Calculated results with some random noise added

## bulk hexagonal BN, complex of Al at a B site and Mg on the B site
approximate HSE06 results
remark: Al_B–Mg_B(-1) is lower with its parts further apart; some electrons of Al_B(-2) may be the host's own
binding energy (Fermi level at the conduction band's bottom): 0.16 eV

## wurtzite ZnO (P63mc), complex of substitutional sulfur on the oxygen sublattice and a vacancy on the zinc site
approximate HSE06 results
remark: S_O–v_Zn(+4) can rearrange into a lower defect; S_O–v_Zn(+4) may not be converged; S_O–v_Zn can rearrange into a lower defect
energy of the +4/+1 transition above the valence band top: 0.81 eV

## α-Al2O3, substitutional gallium on the aluminum sublattice next to interstitial copper
approximate HSE06 results
remark: the host may rearrange around Ga_Al–Cu_i(-1)
E_C − ε(+1/-1): 1.97 eV

## 2H-WS2, S monovacancy and a vacancy on the S sublattice on neighbouring sites
approximate HSE06 results
energy of the 0/-1 transition above the valence band top: 0.9 eV

## GeO2, C on the O site paired with a O vacancy in the 0 charge state, α-quartz, unpaired electrons: 2
approximate r2SCAN results
rate-limiting migration barrier (in all three dimensions): 2.3 eV

## α-quartz SiO2, Sn_Si-O_i pair
approximate HSE06 results
equilibrium binding energy at the valence band's top: 1.39 eV

## hexagonal La2O3 (P-3m1), interstitial H atom paired with an extra O atom between lattice sites at nearest-neighbour distance
approximate HSE06 results
pair binding energy at total charge +2: 0.17 eV

## crystalline InGaZnO4, with Ga and Zn ordered in rows, Ge_i^+4
approximate r2SCAN results
remark: In r2SCAN a form with the displaced host atom further from the guest, or the host further rearranged, lies up to 0.9 eV below the lowest compact form
migration barrier (along [0 1 0]): 1.73 eV

## bulk 2H-WSe2, nearest-neighbor pair of a V_W vacancy and a Nb atom occupying a W site
approximate HSE06 results
binding energy of the pair in charge state -2: -0.18 eV

## BeO, interstitial C atoms carrying total charge -2, wurtzite
approximate r2SCAN results
migration barrier (in all three dimensions): 1.61 eV

## 4H-SiC, O_C substitutional defect and As substituting for Si side by side
approximate HSE06 results
position of the +3/+2 level above the VBM: -0.21 eV

## diamond cubic Si (Fd-3m), C_Si-O_i complex
approximate HSE06 results
charge-neutral pair binding energy: 0.48 eV

## rock-salt MgO, vacancy on the O sublattice immediately neighbouring an empty O lattice site
approximate HSE06 results
transition level for +3/+2 relative to the VBM: 2.24 eV

## monoclinic ZrO2 (P21/c), Ti_Zr substitution beside Hf on the Zr site
approximate HSE06 results
binding energy at E_F = the conduction band's bottom: -0.32 eV

## monoclinic HfO2, Mg on Hf's site next to interstitial Cu
approximate HSE06 results
ε(-1/-3) − E_V: 5.48 eV

## zinc-blende GaP (F-43m), single Ga vacancy with Cd at a site normally held by Ga as its nearest neighbour
approximate HSE06 results
remark: Cd_Ga–v_Ga can rearrange into a lower defect
location of ε(-2/-3) above the valence band edge: 0.87 eV

## zinc-blende GaAs, Te_As–V_As complex, q = +2
approximate HSE06 results
remark: The guest and the vacancy have formal charges of one sign, so they may repel, and be kept together only by the definition; The lowest form's or the saddle's largest moves, in the smaller cell and then in HSE06, add up to over 0.8 Å, so HSE06's value is less sure
activation energy for migration (in all three dimensions): 2.87 eV

## diamond, first-neighbour pair formed by the As_C substitutional defect and the H_i defect
approximate HSE06 results
charge-neutral pair binding energy: 2.54 eV

## SiGe, ordered as zinc blende (the real alloy is random), Ta on interstitial sites, q = 0, unpaired electrons: 1
approximate r2SCAN results
remark: If the spin changes on the way, to 3 unpaired electrons, the barrier in r2SCAN could be as low as 2.05 eV; If the spin changes on the way, to 3 unpaired electrons, the barrier in HSE06 could be as low as 2.01 eV
long-range migration barrier (in all three dimensions): 2.49 eV

## ZnSe, interstitial Ge atom, q = 0, zinc-blende
approximate r2SCAN results
kinetic barrier to long-range diffusion (in all three dimensions): 0.05 eV

## Ga2O3, Br_int [+1], β-phase
approximate r2SCAN results
kinetic barrier to long-range diffusion (along [0 1 0]): 0.02 eV

## Sc2O3, Al_Sc + V_Sc complex with charge -3, bixbyite
approximate r2SCAN results
long-range migration barrier (in all three dimensions): 1.89 eV

## rutile SnO2, Sb substituting for Sn paired with a missing O atom
approximate HSE06 results
binding energy (positive if they attract) (Fermi level at the conduction band's bottom): 0.75 eV

## wurtzite AlN, B_Al-Ca_Al complex
approximate HSE06 results
neutral-state association energy: 0.47 eV

## HfZrO4 (Pc), La on Zr's site next to Mg on Hf's site, an ordered alloy
approximate HSE06 results
remark: the host may rearrange around La_Zr–Mg_Hf(+1); the host may rearrange around Mg_Hf(+1); a lower state of Mg_Hf(+1) may be missing
reaction energy gain for La_Zr(0) + Mg_Hf(+1) → La_Zr–Mg_Hf(+1): 1.04 eV

## cubic In2O3, F_O-V_O pair
approximate HSE06 results
complex binding energy, F_O(+1) + v_O(+1) → F_O–v_O(+2): -0.6 eV

## fluorite CaF2, O in place of one F atom
approximate HSE06 results
remark: the host may rearrange around O_F(+1)
energy of the +1/0 transition above the valence band top: 2.1 eV

## tetragonal SrTiO3 (I4/mcm), lanthanum at a strontium site paired with the oxygen vacancy
approximate HSE06 results
remark: sensitive to the host's soft mode; the perfect host can distort, which the reference lacks
binding energy for E_F pinned at the conduction band's bottom: -0.06 eV

## β-Si3N4, Al replacing a Si atom next to O substituting for N
approximate HSE06 results
remark: the host may rearrange around Al_Si–O_N(-2); the host may rearrange around O_N(-1)
energy gain upon Al_Si(-1) + O_N(-1) → Al_Si–O_N(-2): -0.18 eV

## Y3Al5O12, diffusing Cl interstitials carrying total charge -1, garnet
approximate HSE06 results
remark: In r2SCAN a form with the displaced host atom further from the guest, or the host further rearranged, lies up to 0.7 eV below the lowest compact form
migration barrier (along [1 -1 1]): 0.89 eV

## zinc-blende AlAs, Be_Al-C_As pair
approximate HSE06 results
remark: Be_Al–C_As(0) may not be converged
binding energy with pair and constituents neutral: -0.01 eV

## bulk 2H-MoS2, vacant S site
approximate HSE06 results
thermodynamic 0/-1 level above the valence band: 0.46 eV